monoclinic Al2GeSe7Te2Zn in Cc / ML-DFT-HSE06 / predicted band-gap energy: 1.69 eV
monoclinic As2CoO10P2 in P21/c / ML-DFT-HSE06 / high-frequency dielectric constant ε∞: 2.88
hexagonal LiNbO2(0001)/rhombohedral MoS2(0001) / ML-r2SCAN+rVV10 with HSE06 band edges / valence band lineup (film measured from the substrate): 0.97 eV
monoclinic Al2BeGa2Se6Te2Zn in P2 / ML-r2SCAN+rVV10 / shear modulus G: 27.7 GPa
a-HfO2-Ta2O5-Y2O3 (molar ratio 70.1:20.1:9.7) / ML-r2SCAN+rVV10 (remark: a learned potential made the glass) / ρ: 8.47 g/cm3
BaAcAgS3 in Cmcm, at 300 K / ML-r2SCAN+rVV10 / lattice thermal conductivity κ_pure of isotopically pure material: 1.53 W/m-K
a-SiO2-CaO-ZrO2-B2O3 (molar ratio 45.8:34.4:15.6:4.2) / ML-r2SCAN+rVV10 (remark: a learned potential made the glass) / formation energy E_f: -3.20 eV per atom
monolayer MoS2/RhTe2 interface / ML-r2SCAN+rVV10 with HSE06 band edges (remark: this method failed a lab check) / ΦBn: 0.81 eV
monoclinic InO6Sr2Ta in C2/m, Ni-on-In substitution, in the growth environment that most promotes this defect / ML-r2SCAN with HSE06 band edges (remark: further charges may be stable) / formation energy (EF = Eg/2): -0.29 eV
monolayer GeSe/ZrC(100) interface / ML-r2SCAN+rVV10 / work of adhesion W_adh for rigid separation: 1.03 J/m^2
tetragonal Ag2BeS4Si in I-4, Be-on-Si antisite / ML-DFT-HSE06 (remark: further charges may be stable) / (0/-1) defect level above the top of the valence band: 0.60 eV
orthorhombic ordered ZnGaPSe0.5S0.5 in P2221, S vacancy, in the growth environment that most promotes this defect / ML-r2SCAN+rVV10 with HSE06 band edges (remark: further charges may be stable) / formation energy (EF = Eg/2): 1.91 eV
tetragonal Cu2S2Sr in I41/amd, neutral Sr vacancy, Sr-rich conditions / ML-DFT-r2SCAN / formation energy E_f: 6.00 eV
trigonal ordered Ba0.5Ca0.5MgGe in P-3m1 / ML-DFT-r2SCAN / plasma frequency: 1.48 eV
triclinic Au2BaNbS4 in P1, (100) slab / ML-BEEF-vdW, on RPBE's structures / ΔE_ads of H* (DFT, BEEF-vdW): 0.15 eV
tetragonal AlNi6Se2 in I4mm / ML-DFT-r2SCAN / predicted band-gap energy: 0.00 eV